Read every value below as a machine-learned estimate of what the stated method would give, not as a calculation or measurement. Some random noise has been added.

What does surrogate r2SCAN give for the segregation energy (negative when the best interface site is more stable than a site inside the semiconductor) of the La5Si3/Ge(111) interface with interstitial Hf (remark: an idealized interface)? -2.3 eV.
The value we adopt for the surrogate r2SCAN interfacial segregation energy (energy at the preferred interface site, taking the semiconductor interior as zero) of H at an interstitial site at the interface of Ir on Si(111) (remark: an idealized interface) is -1.30 eV.
The table lists the surrogate r2SCAN energy of segregation (dopant at the optimal interface site minus dopant in the semiconductor) for one Hf atom in an interstitial position at the junction of Nb3Ge (A15) and Si(111) (remark: an idealized interface) as -3.5 eV.
The best-site segregation energy that surrogate r2SCAN assigns to Te at a site normally held by Si in the interfacial region of TiPt8 (relaxed from COD 1522696)/Si(110) (remark: an idealized interface) is -1.7 eV.
We report the surrogate r2SCAN segregation energy (best interface site versus semiconductor bulk, negative values favour pile-up) for the Al-on-Si substitution at the interface that SiGe(110) forms with C49-TiSi2 (remark: an idealized interface) as -0.4 eV.
With exchange and correlation described by surrogate r2SCAN, the segregation energy per atom (most stable interface position minus a position inside the semiconductor) for interstitial Al placed at the Zr2Si-on-Ge(111) interface (remark: an idealized interface) is -4.0 eV.
Density functional theory with surrogate r2SCAN puts the segregation energy (energy change on moving the dopant from inside the semiconductor to its most stable interface site) for substitutional As at the HfSi/Ge(110) interface (remark: an idealized interface) at about -1.47 eV.
Within the surrogate r2SCAN approximation, the dopant segregation energy (positive if the dopant prefers the semiconductor interior to every interface site) for Pt at an interstitial site where ZrSi meets Ge(001) (remark: an idealized interface) takes the value about -2.4 eV.
Surrogate r2SCAN | substitutional Zn on the Si site at the junction of HfN and Si(001) (remark: an idealized interface) | segregation energy (energy change on moving the dopant from inside the semiconductor to its most stable interface site) | -1.3 eV
Within the surrogate r2SCAN approximation, the best-site segregation energy (interface minus semiconductor interior) for a substitutional B atom located at the SiGe(001)/amorphous Hf0.7Al0.3O1.59N0.18 boundary (remark: an idealized interface; a learned potential made the glass) takes the value about -0.4 eV.
System: the GdSi (FeB type)/Si(110) interface with an extra vanadium atom between lattice sites (remark: an idealized interface); functional: surrogate r2SCAN; segregation energy (dopant energy at the best interface site minus that inside the semiconductor): -2.1 eV.
Surrogate r2SCAN | Se at a site normally held by Si at the interface that Si(110) forms with TaC (rock salt) (remark: an idealized interface) | segregation energy (best interface site versus semiconductor bulk, negative values favour pile-up) | -2.35 eV
For a single H interstitial located at the Si(001)/ScAs (rock salt) boundary (remark: an idealized interface), surrogate r2SCAN gives the bulk-to-interface segregation energy as about -0.9 eV.
